Estimates for ideal, clean interfaces

ML-predicted r²SCAN+rVV10 run on Pm-3m SrHg(111)/Fd-3m ZrW2(111) stack finished: work of interfacial separation = 2.95 J/m^2
ML-predicted r²SCAN+rVV10 run on Fm-3m Co2MnSi(110)/I4/mmm TiAl3(001) stack finished: work of interfacial separation = 4.08 J/m^2
ML-predicted r²SCAN+rVV10 run on Fm-3m PaN(111)/Pnma NiSi(111) stack finished: work of interfacial separation = 4.25 J/m^2
ML-predicted r²SCAN+rVV10 run on P41212 Ti5Si4(001)/P63mc CdBr2(0001) [4H polytype] stack (remark: this method failed a lab check: work of separation) finished: work of interfacial separation = 0.65 J/m^2
ML-predicted r²SCAN+rVV10 run on I4/m Nb4N5(001) on I222 Ag2BaSnS4(001) (remark: this method failed a lab check: work of separation) finished: work of interfacial separation = 0.96 J/m^2
ML-predicted r²SCAN+rVV10 run on Pm-3m Sc3InN(110) on P-6m2 WN(10-10) finished: work of interfacial separation = 2.6 J/m^2
ML-predicted r²SCAN+rVV10 run on Fm-3m Au(100)/R3m BaTiO3(11-20) stack (remark: this method failed a lab check: work of separation) finished: work of interfacial separation = 0.82 J/m^2
ML-predicted r²SCAN+rVV10 run on I4/mmm TaNi2(001)/P-3m1 Sc2C(01-11) stack finished: work of interfacial separation = 3.68 J/m^2
ML-predicted r²SCAN+rVV10 run on R-3c AlF3(10-11)/P63/mmc BN(0001) stack finished: work of interfacial separation = 0.2 J/m^2
ML-predicted r²SCAN+rVV10 run on R-3 Mo3Te4(11-20)/I-42m Cu2HgSiTe4(103) stack (remark: this method failed a lab check: work of separation) finished: work of interfacial separation = 0.63 J/m^2
ML-predicted r²SCAN+rVV10 run on P63/mmc PtSb(10-10)/Fm-3m PbS(111) stack (remark: this method failed a lab check: work of separation) finished: work of interfacial separation = 0.42 J/m^2
ML-predicted r²SCAN+rVV10 run on La(111) on ZnO(10−10) (wurtzite structure) (remark: this method failed a lab check: a work of adhesion's change between two substrates) finished: work of separation (WoS) = 2.13 J/m^2
ML-predicted r²SCAN+rVV10 run on Fm-3m ThN(100)/R-3m PtCoO2(01-12) stack finished: work of interfacial separation = 3.19 J/m^2
ML-predicted r²SCAN+rVV10 run on Fm-3m TaN(100)/I41/amd WB(112) stack finished: work of interfacial separation = 3.63 J/m^2
ML-predicted r²SCAN+rVV10 run on P4/nmm TaMoN(001)/P63/mmc La(0001) stack finished: work of interfacial separation = 2.12 J/m^2
ML-predicted r²SCAN+rVV10 run on Ru(0001) on Li2O(111) (remark: this method failed a lab check: a work of adhesion's change between two substrates) finished: work of separation (WoS) = 0.76 J/m^2
ML-predicted r²SCAN+rVV10 run on R-3m MgAl2Se4(0001)/P41212 TeO2(110) stack finished: work of interfacial separation = 0.18 J/m^2
ML-predicted r²SCAN+rVV10 run on Fm-3m CaF2(111)/Fm-3m K2S(111) stack finished: work of interfacial separation = 0.22 J/m^2
ML-predicted r²SCAN+rVV10 run on Cmcm NbB(010)/C2/m Al2O3(100) stack (remark: this method failed a lab check: work of separation) finished: work of interfacial separation = 1.09 J/m^2
ML-predicted r²SCAN+rVV10 run on Fm-3m Co2FeAl(110)/Pbca PdS2(001) stack (remark: this method failed a lab check: work of separation) finished: work of interfacial separation = 1.61 J/m^2
ML-predicted r²SCAN+rVV10 run on I41/a BaAu2O4(112)/P63mc CdSe(10-10) stack finished: work of interfacial separation = 1.62 J/m^2
ML-predicted r²SCAN+rVV10 run on Fm-3m Al(100)/Fdd2 Y3Ge5(010) stack finished: work of interfacial separation = 1.67 J/m^2
ML-predicted r²SCAN+rVV10 run on Pm-3m SrMg(100)/Fm-3m Ag(111) stack finished: work of interfacial separation = 1.71 J/m^2
ML-predicted r²SCAN+rVV10 run on Pm-3m LaZn(100)/Fm-3m ZrB12(111) stack finished: work of interfacial separation = 4.18 J/m^2